# Values estimated by a neural network for materials that may not exist

GaTi6C4 (space group Cmcm)
functional: ML-r2SCAN
resistivity ρ at 300 K: 31.3 uOhm cm

ML PbI2/TaSe2 interface
functional: ML-r2SCAN+rVV10 with HSE06 band edges
remark: this method failed a lab check
electron barrier height: 1.36 eV

RhPt3GaV2Ti2 (space group I4/mmm)
functional: ML-r2SCAN
G-modulus: 88 GPa

SrCa2P2 (space group P-3m1)
functional: ML-r2SCAN and PBEsol+U
optical permittivity ε_opt: 6.33

SiSe2 (space group Ibam), As at the Si position
functional: ML-HSE06
remark: further charges may be stable
trap level E_t − E_v (+1/0): 0.99 eV

In2AsP (space group P-4m2), Si on P's site
functional: ML-r2SCAN+rVV10 with HSE06 band edges
remark: further charges may be stable
acceptor ionization energy (0/−1): 0.04 eV

La3Cu11 (space group Immm), (010) surface
functional: ML-r2SCAN
work function Φ: 3.40 eV

V3Ge (space group I4/mmm)
functional: ML-r2SCAN
estimated band gap: 0.00 eV